Estimates, from a fitted model

For each compound: ML-estimated thermal conductivity [W/(m K)]; ML-estimated volume per atom [Å^3]
CuSr2(NO4)2 [#166] 1.7 13.55
Cu3PS0.4Se3.6 1.5 20.2
Ba8Sn3Ge 0.50 42.2
K3GaP2 1.7 30.2
TiCuO3 4.1 10.98
Tl2O2 2.0 17.60
CoAs3S9 2.7 22.0
LiSmAs2 10 20.2
Ca0.43Sr0.57F2 [#225] 4.3 15.17
CaLaNbO5 1.7 13.80
Pt3B 32 13.18
In5TlO8 3.9 13.69
Rb3Nd4Y3O12 1.6 17.00
CuCo0.3Sn1.7S4 [Fd-3m] 1.2 20.3
Ca0.56Zn0.44O [#225] 3.5 12.22
BaInC4Cl9 0.77 25.5